Predictions of a model fitted to DFT for known or invented materials (not calculations)

When LaFeGeO5 (#15) is calculated with ML-r²SCAN, the static k value is 19.1.

We ran ML-r2SCAN and r2SCAN+rVV10 on C7H6BNO2 (#2) and found that its static k value is 3.96.